A fitted model's guesses for materials that may not exist (not first-principles results)

When monoclinic KTcF5 [C2/c] is calculated with ML-r2SCAN meta-GGA, the electron DOS effective mass is 5.7 m0.

We ran ML-r2SCAN meta-GGA on CaAgNdS3 [P21/m] and found that its electron DOS effective mass is 0.60 m0.

We ran ML-r²SCAN+rVV10 on triclinic C12H12N4O4Zn [P-1] and found that its electron DOS effective mass is 7.6 m0.

When trigonal Rb2HgZnH6 [P-3m1] is calculated with ML-r2SCAN meta-GGA, the electron DOS effective mass is 0.84 m0.

When cubic La3YO6 [Ia-3] is calculated with ML-r2SCAN meta-GGA, the electron DOS effective mass is 0.61 m0.

When monoclinic AsON3H6 [P21/c] is calculated with ML-r²SCAN+rVV10, the electron DOS effective mass is 0.74 m0.

When C8H8BF2LaN2O4 [P21/m] is calculated with ML-r²SCAN+rVV10, the electron DOS effective mass is 7.8 m0.

When tetragonal ZnAl2GeAs4 [I-4] is calculated with ML-r²SCAN+rVV10, the electron DOS effective mass is 0.57 m0.

When rhombohedral NaCr(CO3)2 [R-3] is calculated with ML-r²SCAN+U, the electron DOS effective mass is 8.1 m0.

We ran ML-r²SCAN+rVV10 on orthorhombic CsNaCl2 [Cmcm] and found that its electron DOS effective mass is 0.40 m0.

We ran ML-r2SCAN meta-GGA on triclinic GaBeAs2H5F4 [P1] and found that its electron DOS effective mass is 1.23 m0.

We ran ML-r²SCAN+rVV10 on monoclinic AgBS2 [Cm] and found that its electron DOS effective mass is 1.42 m0.

When triclinic Ge13H18O2 [P-1] is calculated with ML-r²SCAN+rVV10, the electron DOS effective mass is 1.89 m0.

When triclinic C13H20O3 [P-1] is calculated with ML-r²SCAN+rVV10, the electron DOS effective mass is 8.2 m0.

We ran ML-r²SCAN+U on Li2NiHfO4 [Pc] and found that its electron DOS effective mass is 9.6 m0.

When triclinic NiIn(AlO3)2 [P-1] is calculated with ML-r²SCAN+U, the electron DOS effective mass is 5.4 m0.

We ran ML-r²SCAN+rVV10 on triclinic BaZrPb3S6 [P1] and found that its electron DOS effective mass is 1.44 m0.

When Cr4Ti3NbF24 [Pm] is calculated with ML-r²SCAN+U, the electron DOS effective mass is 10.4 m0.

When C15H17ClP2O [P-1] is calculated with ML-r²SCAN+rVV10, the electron DOS effective mass is 6.0 m0.

We ran ML-r²SCAN+rVV10 on hexagonal K2BaMgBi2 [P-6m2] and found that its electron DOS effective mass is 0.091 m0.

We ran ML-r²SCAN+rVV10 on triclinic CsHgAlSe3 [P-1] and found that its electron DOS effective mass is 0.36 m0.

We ran ML-r²SCAN+U on K4MnFe2Ag2F15 [Cmmm] and found that its electron DOS effective mass is 8.5 m0.

We ran ML-HSE06 hybrid DFT on orthorhombic Li2BiSbO6 [P2221] and found that its electron DOS effective mass is 0.53 m0.

When trigonal CuMn2O8 [P-3] is calculated with ML-r²SCAN+U+rVV10, the electron DOS effective mass is 4.5 m0.

We ran ML-r²SCAN+U on triclinic Cu4Mo5O17 [P-1] and found that its electron DOS effective mass is 5.8 m0.

We ran ML-r2SCAN meta-GGA on triclinic Sr4Y3TeRuO14 [P1] and found that its electron DOS effective mass is 7.9 m0.

We ran ML-r²SCAN+rVV10 on orthorhombic BiCuTe2 [Pnma] and found that its electron DOS effective mass is 0.78 m0.

When Th3Cd3Cu6Te2S10 [P21/c] is calculated with ML-r2SCAN meta-GGA, the electron DOS effective mass is 1.04 m0.

We ran ML-r2SCAN meta-GGA on NASICON-type NaTi2(AsO4)3 and found that its electron DOS effective mass is 8.8 m0.

When Rb2Zn2TeO6 [C2/m] is calculated with ML-r2SCAN meta-GGA, the electron DOS effective mass is 0.40 m0.

We ran ML-r2SCAN meta-GGA on tetragonal Nd2MoO6 [I41/acd] and found that its electron DOS effective mass is 6.0 m0.

We ran ML-r²SCAN+rVV10 on monoclinic CaSnAs2C2Se2O7 [P21/c] and found that its electron DOS effective mass is 3.5 m0.